Surrogate-model predictions

* fcc Ni(100)/β′-TaRu(110) junction: surrogate r2SCAN+rVV10 work of separation 5.1 J/m²
* marcasite-type CuSe₂(001)/triclinic Te₃SeO₈(001) junction: surrogate r2SCAN+rVV10 (remark: this method failed a lab check: work of separation) work of separation 0.4 J/m²
* LaAlO₃(101̄0) with a Fe(110) overlayer: surrogate r2SCAN+rVV10 (remark: this method failed a lab check: a work of adhesion's change between two substrates) work of separation 1.3 J/m²
* rutile-type SiO₂(100) with a Ti(0001) overlayer: surrogate r2SCAN+rVV10 (remark: this method failed a lab check: a work of adhesion's change between two substrates) work of separation 2.2 J/m²
* cubic Ir(100)/cubic CoO(100) junction: surrogate r2SCAN+rVV10 (remark: this method failed a lab check: work of separation) work of separation 1.7 J/m²
* Ccce AuSn4(001) on P6/mmm HfB2(0001): surrogate r2SCAN+rVV10 work of separation 3.3 J/m²
* rock-salt HoS(100)/tetragonal ZrH₂(101) junction: surrogate r2SCAN+rVV10 work of separation 1.3 J/m²
* body-centered tetragonal In(101)/cubic NiMnSb(111) junction: surrogate r2SCAN+rVV10 work of separation 2 J/m²
* fcc Pt(110)/monoclinic SrAl₄O₇(110) junction: surrogate r2SCAN+rVV10 (remark: this method failed a lab check: work of separation) work of separation 1.9 J/m²
* tetragonal InGaP₂(001) [zincblende (100)]/rock-salt LiH(100) junction: surrogate r2SCAN+rVV10 work of separation 0.6 J/m²
* P63/m PrBr3(10-10) on R-3 ZnSnF6(01-12): surrogate r2SCAN+rVV10 work of separation 0.3 J/m²
* cubic ZnSe₂(110)/rhombohedral Sr₂NI(101̄4) junction: surrogate r2SCAN+rVV10 work of separation 0.8 J/m²
* Cmcm BaPd(010) on P6422 TaSi2(10-10): surrogate r2SCAN+rVV10 work of separation 1.9 J/m²
* P63/mmc Hf(0001) on P-421c Pd4Se(100): surrogate r2SCAN+rVV10 work of separation 5 J/m²
* hexagonal Ti₂GaC(0001)/cubic CoSi₂(110) junction: surrogate r2SCAN+rVV10 work of separation 4.9 J/m²
* rock-salt NdTe(100)/cubic Lu₂O₃(100) junction: surrogate r2SCAN+rVV10 (remark: this method failed a lab check: work of separation) work of separation 1.1 J/m²
* hexagonal YB₂(101̄0)/orthorhombic SrGa₂Te₄(010) junction: surrogate r2SCAN+rVV10 (remark: this method failed a lab check: work of separation) work of separation 1.4 J/m²
* P42/mnm TaO2(110) on Pm-3m NdHg(111): surrogate r2SCAN+rVV10 work of separation 2.1 J/m²
* fcc Au(111)/cubic YPt₃(100) junction: surrogate r2SCAN+rVV10 work of separation 2.9 J/m²
* Pm-3m HoHg(100) on Fm-3m Al(111): surrogate r2SCAN+rVV10 work of separation 2.4 J/m²
* P6/mmm YCo5(11-21) on P63/mcm Y5Si3(10-10): surrogate r2SCAN+rVV10 work of separation 3.3 J/m²
* fcc Pb(100)/tetragonal TaAs(001) junction: surrogate r2SCAN+rVV10 work of separation 2.6 J/m²
* tetragonal NbAs(001)/fcc Pd(111) junction: surrogate r2SCAN+rVV10 work of separation 5.1 J/m²
* hexagonal MoC(101̄0)/CrB-type TaB(111) junction: surrogate r2SCAN+rVV10 work of separation 5 J/m²